ML-r2SCAN gives a neutral V_Si center in PtWSi [Ima2] (Si-rich conditions) a defect formation energy of 2.10 eV.
ML-r2SCAN+rVV10 gives a neutral V_Cr center in Cr8Sb12As12Pd3Ru2 [Fd-3m] (Cr-rich conditions) a defect formation energy of 1.53 eV.
ML-r2SCAN gives a neutral V_Ag center in Pr6Fe13Ag [I4/mcm] (Ag-rich conditions) a defect formation energy of 1.23 eV.
ML-r2SCAN gives a neutral V_Ti center in Ti11Co4In9 [Cmmm] (Ti-rich conditions) a defect formation energy of 0.99 eV.